Machine-learning estimates, not calculations

At the ML-estimated HSE06 level, the nearest-neighbour pair of the F interstitial and a single S atom replacing O in monoclinic ZrO2 shows an energy lowering upon pairing, S_O(0) + F_i(-1) → S_O–F_i(-1) of 0.49 eV.

At the estimated HSE06 level, a complex of a Ga_Si substitution and Sn replacing a Si atom in hafnon (HfSiO4) shows a binding energy (positive if they attract) (between neutral defects) of 0.08 eV.